ML-r2SCAN shifted to the HSE06 gap predicts that orthorhombic Cs5NbO4F2 in Amm2, orthorhombic has a predicted optical absorption onset relative to Eg of 0.609 eV.
ML-r2SCAN shifted to the HSE06 gap+SOC predicts that Ca4Al6PoO12 in I-43m has a predicted optical absorption onset relative to Eg of 0.031 eV.